# Machine-learning estimates for known or invented materials

* V₄Sc₃LaO₁₂ [Pm]: ML-r2SCAN+U shifted to the HSE06 gap onset of direct absorption at 1 per μm 2.55 eV
* C₁₈H₁₆CuK₂N₁₆ [P-1]: ML-r2SCAN+rVV10 shifted to the HSE06 gap onset of direct absorption at 1 per μm 4.41 eV
* GeP₂H₆F₄ [P2₁/c]: ML-r2SCAN+rVV10 shifted to the HSE06 gap onset of direct absorption at 1 per μm 6.34 eV
* C₁₀H₉S₃F₄ [C222₁]: ML-r2SCAN+rVV10 shifted to the HSE06 gap onset of direct absorption at 1 per μm 2.74 eV
* HgTaK₄F₁₃ [I-43m]: ML-r2SCAN shifted to the HSE06 gap onset of direct absorption at 1 per μm 2.55 eV
* SnGe₃Bi₄O₁₄ [P2₁/c]: ML-r2SCAN+U shifted to the HSE06 gap onset of direct absorption at 1 per μm 4.36 eV
* NaGeNbO₅ [P2₁/c]: ML-r2SCAN+rVV10 shifted to the HSE06 gap onset of direct absorption at 1 per μm 5.11 eV
* Ta₃Rb₆Cs₃Po₄Te₈ [I4mm]: ML-r2SCAN+rVV10 shifted to the HSE06 gap onset of direct absorption at 1 per μm 1.71 eV
* N₁₀H₁₂Zn₄S [P-1]: ML-r2SCAN+rVV10 shifted to the HSE06 gap onset of direct absorption at 1 per μm 4.37 eV
* double perovskite OsNd₂LiO₆: ML-r2SCAN shifted to the HSE06 gap onset of direct absorption at 1 per μm 2.62 eV
* YSc2Ag3Bi6Te5Se10 [C2/m]: ML-r2SCAN shifted to the HSE06 gap onset of direct absorption at 1 per μm 1.49 eV
* Rb₅O₂F [Cmcm]: ML-r2SCAN shifted to the HSE06 gap onset of direct absorption at 1 per μm 2.32 eV
* TiPtBr₆ [C2/m]: ML-r2SCAN+rVV10 shifted to the HSE06 gap onset of direct absorption at 1 per μm 2.19 eV
* YCa₃As₃ [P2₁3]: ML-r2SCAN shifted to the HSE06 gap onset of direct absorption at 1 per μm 1.78 eV
* SnGe₂S₃ [P3m1]: ML-r2SCAN+rVV10 shifted to the HSE06 gap onset of direct absorption at 1 per μm 1.03 eV
* TiNaGeS₅ [C2/m]: ML-r2SCAN shifted to the HSE06 gap onset of direct absorption at 1 per μm 1.93 eV
* Cs6Rb6TeH8Se [Cmcm]: ML-r2SCAN+rVV10 shifted to the HSE06 gap onset of direct absorption at 1 per μm 3.29 eV
* Ca4O(PO4)2 [P21]: ML-r2SCAN shifted to the HSE06 gap onset of direct absorption at 1 per μm 6.66 eV
* NbInLaNaO₆ [C2/m]: ML-r2SCAN shifted to the HSE06 gap onset of direct absorption at 1 per μm 5.28 eV
* Mg₂CaBa₃Si₃ [P-1]: ML-r2SCAN shifted to the HSE06 gap onset of direct absorption at 1 per μm 0.56 eV
* Ac₂Sr₃S₆ [I4/mmm]: ML-r2SCAN+rVV10 shifted to the HSE06 gap onset of direct absorption at 1 per μm 3.47 eV
* LiYTe2 [R-3m]: ML-r2SCAN+rVV10 shifted to the HSE06 gap onset of direct absorption at 1 per μm 2.91 eV
* hexagonal InYO₃ [P6₃cm]: ML-r2SCAN shifted to the HSE06 gap onset of direct absorption at 1 per μm 3.89 eV
* Ac₂LaTl₃Te₆ [C2/m]: ML-r2SCAN+rVV10 shifted to the HSE06 gap onset of direct absorption at 1 per μm 2.56 eV
* CaNiN₂O₈ [P-3]: ML-r2SCAN+U shifted to the HSE06 gap onset of direct absorption at 1 per μm 2.62 eV
* Y₂BeGeN₄ [P-1]: ML-r2SCAN shifted to the HSE06 gap onset of direct absorption at 1 per μm 3.67 eV
* C₁₃H₁₃Br₂NO [P2₁]: ML-r2SCAN+rVV10 shifted to the HSE06 gap onset of direct absorption at 1 per μm 4.50 eV
* VPtAl [F-43m]: ML-r2SCAN shifted to the HSE06 gap onset of direct absorption at 1 per μm 1.18 eV
* NbScO₄ [P2/c]: ML-r2SCAN shifted to the HSE06 gap onset of direct absorption at 1 per μm 5.31 eV
* KP₄N₇ [Pnma]: ML-r2SCAN shifted to the HSE06 gap onset of direct absorption at 1 per μm 5.76 eV
* Tl₂WF₁₂ [P-1]: ML-r2SCAN+U+rVV10 shifted to the HSE06 gap onset of direct absorption at 1 per μm 4.88 eV
* Ba₃SiHg₃Pd₂Se₁₂ [Cc]: ML-r2SCAN+rVV10 shifted to the HSE06 gap onset of direct absorption at 1 per μm 1.59 eV